Estimated by a model fitted to DFT

1. alpha-Al2O3 (R-3c), Cl on O's site next to Se on O's site: ML-estimated HSE06 (remark: shallow levels aren't counted) (4+/3+) defect level below the bottom of the conduction band 8.06 eV